Properties predicted by machine learning.

DyOF in R-3m, I on O's site; ML-HSE06 (remark: further charges may be stable; 4f levels left out); donor level (+/0) above E_v 5.26 eV
CuGaSe2 in I-42d, tetragonal, silicon on the gallium site; ML-DD-RSH-CAM (remark: further charges may be stable); donor level (+/0) above E_v 1.88 eV
ScPdSb in F-43m, cubic, tellurium on the antimony site; ML-HSE06 (remark: further charges may be stable); donor level (+/0) above E_v 0.37 eV
ScTaO4 in Cmcm, orthorhombic, hafnium on the tantalum site; ML-r2SCAN with HSE06 band edges (remark: further charges may be stable); donor level (+/0) above E_v 0.60 eV
LiP3 in Im-3, cubic, hydrogen on the phosphorus site; ML-HSE06 (remark: further charges may be stable); donor level (+/0) above E_v 0.26 eV
Cd4OTe3 in Pmn2_1, orthorhombic, indium on the cadmium site; ML-r2SCAN with HSE06 band edges (remark: further charges may be stable); donor level (+/0) above E_v 0.94 eV
TiO2 in Pbcn, orthorhombic, oxygen self-interstitial; ML-HSE06 (remark: further charges may be stable); donor level (+/0) above E_v 1.36 eV
SrGa2Se4 in I-4, Ga on Sr's site; ML-r2SCAN with HSE06 band edges (remark: further charges may be stable); donor level (+/0) above E_v 1.10 eV